Machine-learning estimates, not calculations

{"formula": "rhombohedral LaAlO3", "sg": "R-3c", "case": "Be on Al's site next to a vacancy of La", "xc": "ML-HSE06", "remark": "shallow levels aren't counted", "E(+2/+1) − E_VBM [eV]": 0.17}
{"formula": "zinc-blende GaP", "case": "Si on Ga's site next to Sn on Ga's site", "xc": "estimated HSE06", "E_B (neutral) [eV]": -0.31}